Estimates, from a fitted model

Columns: ML-estimated α_L [10⁻⁶/K]; ML-estimated bulk modulus B [gigapascals]
Fm-3m Hf4TaO0.86N3.84 | 7.3, 270
Be2Zr3Na3Cs3F22 | 22, 32
orthorhombic Li2Ge3.76Si0.24O9 (Pca21) | 9, 90
InTi2Cl | 15, 90
hexagonal Nb0.98Hf0.02B1.99 (P6/mmm) | 7.3, 300
Nb0.78Hf0.22 | 8, 150
nickel dihydride | 15, 140
orthorhombic Gd2.9Ba0.1GaO6 (Cmc21) | 10, 140
Ca2SnC | 14, 51
Ir2SiO6 | 5.3, 260
LiCs2N | 30, 14
PdMg2O4 | 8, 150
Eu2B2S5 | 13, 46
Cu2O7Re2 | 13, 71
Nb2Ta3Tb2Si3 | 7.9, 140
K0.28Ho0.72Hg2 | 24, 54
SrP2O4 | 15, 41
AlMn3CN | 12, 160
Be6Sc2Ge3O15 | 5.5, 170
MnCr2C | 11, 200
Ga6Te10Ge | 12, 31
AuNd3O6 | 9, 140
Im-3m Mo0.61Ta0.39 | 6.3, 240
CsSbI6 | 38, 9
Fe0.95Co0.05Si2.33 | 9, 160
Mn3Cr2Se3O12 | 10, 80
orthorhombic BeP (Pbca) | 8, 100
PtZr2 | 11, 140
Cd0.1TePb0.9 | 21, 41
Re3Ti4Y4O20 | 7.4, 160
FeAsS4 | 15, 35
GeC | 3.4, 200